Compound	Symmetry	Case	Method	Remark	E_vac − E_VBM [eV]
CrSr₁₆Si₇O₃₂(1 0 1̄) surface	No. 1	from the bulk band edges	ML-HSE	-	4.5
Mn3(AsO4)2	P-1	(011) surface, from the bulk band edges	ML-r²SCAN	-	6.3
AlCsSi₇Te₁₂(0 1 0) surface	No. 1	from the bulk band edges	ML-HSE	-	5.7
SrCa₃Si₄O₁₂(0 1 0) surface	No. 31	from the bulk band edges	ML-r²SCAN	-	6.5
Sr2Zr3O8	C2/m	(31-1) surface, from the bulk band edges	ML-HSE	-	7.2
Nd₂NaHO₃(1 0 0) surface	No. 115	from the bulk band edges	ML-r²SCAN	4f levels left out	4.3
NiZnP₂O₇(1 0 0) surface	No. 2	from the bulk band edges	ML-HSE	-	9.0
BiTl₅Te₄(1 1 2̄) surface	No. 12	from the bulk band edges	ML-r²SCAN+rVV10	-	4.4
Sn₂Mg₂SbP₃(1 0 0) surface	No. 5	from the bulk band edges	ML-r²SCAN+rVV10	-	5.4
Ga₁₂V₃Ho₃Ba₁₀O₄₀(2 1 1) surface	No. 38	from the bulk band edges	ML-r²SCAN	4f levels left out	6.0
MgSiTeO5	P1	(1-10) surface, from the bulk band edges	ML-r²SCAN	-	7.2
Al₂Se₃(0001) surface	No. 148	from the bulk band edges	ML-HSE	-	6.3